Machine-learning estimates, not calculations

Q: What does estimated r2SCAN+rVV10 give for Ce(001) on NiSi2(110) (fluorite structure) (remark: this method has passed no lab check, and failed one on pairs that react)?
A: The separation work is 3.3 J/m2.

Task: estimate the estimated r2SCAN+rVV10 result for P-6m2 ZrTe(11-20) on I-42d AgInTe2(001) (remark: this method failed a lab check: work of separation).
Answer: ideal work of separation (W$_{sep}$) 1.4 J/m2

Task: estimate the estimated r2SCAN+rVV10 result for the TaIr$_3$(100) [Pm$\bar{3}$m]/NbB(111) [Cmcm] interface.
Answer: ideal work of separation (W$_{sep}$) 5.9 J/m2

Q: What does estimated r2SCAN+rVV10 give for the RbN$_3$(100) [I4/mcm]/MgI$_2$(0001) [P$\bar{3}$m1] interface?
A: The ideal work of separation (W$_{sep}$) is 0.2 J/m2.

Task: estimate the estimated r2SCAN+rVV10 result for P63/mmc Mo2GaC(10-12) on R-3m PdCoO2(01-12).
Answer: ideal work of separation (W$_{sep}$) 2.3 J/m2

Q: What does estimated r2SCAN+rVV10 give for the LaOBr(001) [P4/nmm]/SrHfO$_3$(010) [Pnma] interface?
A: The ideal work of separation (W$_{sep}$) is 0.5 J/m2.

Q: What does estimated r2SCAN+rVV10 give for the PtP$_2$(110) [Pa$\bar{3}$]/PbBi$_2$S$_4$(001) [Pnma] interface?
A: The ideal work of separation (W$_{sep}$) is 1.3 J/m2.

Task: estimate the estimated r2SCAN+rVV10 result for the Mg(10$\bar{1}$0) [P6$_3$/mmc]/Nb$_3$Pt(110) [Pm$\bar{3}$n] interface.
Answer: ideal work of separation (W$_{sep}$) 3.1 J/m2

Q: What does estimated r2SCAN+rVV10 give for the B$_6$O(01$\bar{1}$2) [R$\bar{3}$m]/Rb$_2$S(110) [Fm$\bar{3}$m] interface?
A: The ideal work of separation (W$_{sep}$) is 1 J/m2.

Task: estimate the estimated r2SCAN+rVV10 result for the TaN(100) [Fm$\bar{3}$m]/Ta$_4$N$_5$(100) [I4/m] interface.
Answer: ideal work of separation (W$_{sep}$) 2.6 J/m2

Q: What does estimated r2SCAN+rVV10 give for Fd-3m PrPt2(111) on Pm-3m CuAu3(100)?
A: The ideal work of separation (W$_{sep}$) is 3.2 J/m2.

Q: What does estimated r2SCAN+rVV10 give for the Th(111) [Fm$\bar{3}$m]/NaCl(100) [Fm$\bar{3}$m] interface (remark: this method failed a lab check: work of separation)?
A: The ideal work of separation (W$_{sep}$) is 0.3 J/m2.

Task: estimate the estimated r2SCAN+rVV10 result for the Er(0001) [P6$_3$/mmc]/Ni$_3$Sn$_4$(100) [C2/m] interface.
Answer: ideal work of separation (W$_{sep}$) 3.4 J/m2

Q: What does estimated r2SCAN+rVV10 give for the VB$_2$(10$\bar{1}$2) [P6/mmm]/PtSi(100) [Pnma] interface?
A: The ideal work of separation (W$_{sep}$) is 4 J/m2.

Task: estimate the estimated r2SCAN+rVV10 result for the HfW$_2$(100) [Fd$\bar{3}$m]/NdPt$_2$(100) [Fd$\bar{3}$m] interface.
Answer: ideal work of separation (W$_{sep}$) 5.2 J/m2

Task: estimate the estimated r2SCAN+rVV10 result for Fd-3m LaRh2(100) on Pm-3m Cu3Au(110).
Answer: ideal work of separation (W$_{sep}$) 3 J/m2

Q: What does estimated r2SCAN+rVV10 give for the BaMoO$_4$(001) [I4$_1$/a]/SnO(001) [P4/nmm] interface?
A: The ideal work of separation (W$_{sep}$) is 0.4 J/m2.

Task: estimate the estimated r2SCAN+rVV10 result for the SrMg$_2$As$_2$(0001) [P$\bar{3}$m1]/NiTiO$_3$(0001) [R$\bar{3}$] interface.
Answer: ideal work of separation (W$_{sep}$) 1.7 J/m2

Task: estimate the estimated r2SCAN+rVV10 result for the Sn(110) [I4$_1$/amd]/FeB(110) [Pnma] interface.
Answer: ideal work of separation (W$_{sep}$) 1.8 J/m2

Q: What does estimated r2SCAN+rVV10 give for the HfN(100) [Fm$\bar{3}$m]/Na$_3$OCl(110) [Pm$\bar{3}$m] interface (remark: this method failed a lab check: work of separation)?
A: The ideal work of separation (W$_{sep}$) is 0.8 J/m2.

Task: estimate the estimated r2SCAN+rVV10 result for the Cu$_3$Ge(001) [Pmmn]/MgO(100) [Fm$\bar{3}$m] interface (remark: this method failed a lab check: work of separation).
Answer: ideal work of separation (W$_{sep}$) 0.7 J/m2

Task: estimate the estimated r2SCAN+rVV10 result for the FePd(101) [P4/mmm]/Cs$_2$Se$_3$(110) [Cmc2$_1$] interface (remark: this method failed a lab check: work of separation).
Answer: ideal work of separation (W$_{sep}$) 1.1 J/m2

Task: estimate the estimated r2SCAN+rVV10 result for I4/mmm Y2BiO2(101) on Fm-3m PbTe(111) (remark: this method failed a lab check: work of separation).
Answer: ideal work of separation (W$_{sep}$) 0.7 J/m2

Task: estimate the estimated r2SCAN+rVV10 result for the Zr$_9$S$_2$(001) [I4$_1$/amd]/MoP(10$\bar{1}$0) [P$\bar{6}$m2] interface.
Answer: ideal work of separation (W$_{sep}$) 3.9 J/m2